Estimated by a model fitted to DFT

formula & space group & system & functional & result \\
\hline
elemental silicon (Si) & - & Ru-vacancy complex (Ru_Si–V_Si) & surrogate DFT-HSE06 & pair binding energy (energy released on pairing) for EF at the VBM 1.6 eV \\
2H-tungsten(IV) sulfide & - & defect pair of Si replacing S and Ta replacing W (Si_S–Ta_W) & estimated DFT-HSE06 & pair binding energy (energy released on pairing) for Si_S⁰ + Ta_W⁻¹ + h⁺ -> (Si_S-Ta_W)⁰ 0.23 eV \\
wurtzite AlN & P63mc & Mn on Al's site next to Ti on Al's site & ML-predicted DFT-HSE06 & pair binding energy (energy released on pairing) for Mn_Al⁻¹ + Ti_Al⁺¹ -> (Mn_Al-Ti_Al)⁰ 0.77 eV \\
quartz-type germanium(IV) oxide & - & defect pair of Zn replacing Ge and the O vacancy (Zn_Ge–V_O) & ML-predicted DFT-HSE06 & pair binding energy (energy released on pairing) for EF at midgap 3.29 eV \\
c-diindium trioxide & - & defect pair of Mo replacing In and Sc replacing In (Mo_In–Sc_In) & estimated DFT-HSE06 & pair binding energy (energy released on pairing) for Mo_In⁺³ + Sc_In⁰ -> (Mo_In-Sc_In)⁺³ 0.15 eV \\
monoclinic hafnium(IV) oxide & P2_1/c & defect pair of La replacing Hf and Mn replacing Hf (La_Hf–Mn_Hf) & ML-estimated DFT-HSE06 & pair binding energy (energy released on pairing) for La_Hf⁻¹ + Mn_Hf⁻¹ -> (La_Hf-Mn_Hf)⁻² 0.24 eV \\
alpha-aluminum(III) oxide & R-3c & defect pair of Si replacing Al and the Cu interstitial (Si_Al–Cu_i) & ML-estimated DFT-HSE06 & pair binding energy (energy released on pairing) for Si_Al⁺¹ + Cu_i⁺³ -> (Si_Al-Cu_i)⁺⁴ -1.03 eV \\
HfSiO4 & I41/amd & La on Hf's site next to interstitial H & estimated DFT-HSE06 & pair binding energy (energy released on pairing) for La_Hf⁺¹ + H_i⁺¹ -> (La_Hf-H_i)⁺² -0.11 eV \\
cubic scandium sesquioxide & - & defect pair of S replacing O and the Li interstitial (S_O–Li_i) & ML-DFT-HSE06 & pair binding energy (energy released on pairing) for S_O⁰ + Li_i⁺¹ -> (S_O-Li_i)⁺¹ 0.17 eV \\
zinc telluride (ZnTe) & - & defect pair of F replacing Te and N replacing Te (F_Te–N_Te) & ML-predicted DFT-HSE06 & pair binding energy (energy released on pairing) for F_Te⁺¹ + N_Te⁻¹ -> (F_Te-N_Te)⁰ 0.54 eV \\
α-SnO & P4/nmm & S on O's site next to interstitial K & ML-estimated DFT-HSE06 & pair binding energy (energy released on pairing) for S_O⁰ + K_i⁺¹ -> (S_O-K_i)⁺¹ 0.09 eV \\
indium monophosphide (InP) & - & defect pair of Be replacing In and Y replacing In (Be_In–Y_In) & ML-DFT-HSE06 & pair binding energy (energy released on pairing) for Be_In⁻¹ + Y_In⁰ -> (Be_In-Y_In)⁻¹ 0.1 eV \\
beta-gallium sesquioxide & C2/m & defect pair of C replacing O and Sc replacing Ga (C_O–Sc_Ga) & surrogate DFT-HSE06 & pair binding energy (energy released on pairing) for C_O⁰ + Sc_Ga⁰ -> (C_O-Sc_Ga)⁰ -0.63 eV \\
monoclinic hafnium zirconate (HfZrO4) & Pc & defect pair of B replacing Zr and the H interstitial (B_Zr–H_i), chemically ordered alloy & surrogate DFT-HSE06 & pair binding energy (energy released on pairing) for neutral defects 5.39 eV \\
2H-moly disulfide & P6_3/mmc & defect pair of Al replacing Mo and Ba replacing Mo (Al_Mo–Ba_Mo) & ML-predicted DFT-HSE06 & pair binding energy (energy released on pairing) for Al_Mo⁻¹ + Ba_Mo⁰ + h⁺ -> (Al_Mo-Ba_Mo)⁰ 1.58 eV \\
cubic yttrium(III) oxide & - & complex of magnesium substituting for yttrium and manganese substituting for yttrium & ML-predicted DFT-HSE06 & pair binding energy (energy released on pairing) for EF at midgap -0.1 eV \\